{"compound": "amorphous TiO2-Al2O3-ZrO2 (molar ratio 66.2:25:8.8)", "method": "ML-r2SCAN+rVV10", "remark": "a learned potential made the glass", "density (d) [g/cm3]": 3.80}